Estimates, from a fitted model

# ML-estimated electron affinity E_A [eV]
H₆C₂SeTeBr₂: 3.41
GaF6Si2SeI3 (space group Pbcm): 3.13
LiBrCl₂: 4.05
PbCSNF: 3.07
CdSe₀.₉₆Te₀.₀₄: 4.98
Sn₄Se₃S₅: 4.97
MnO0.95Te0.05: 1.91
lithium tin phosphide (Li₅SnP₃): 2.92